# A fitted model's guesses for possibly hypothetical materials

ML-r2SCAN+U run on BaRaMn3O8 (P-42m) finished: largest spin moment within a sphere = 2.55 μB
ML-r2SCAN + spin-orbit coupling run on C15H13ClN4O4 (P-1) finished: valence spin splitting = 0.00 meV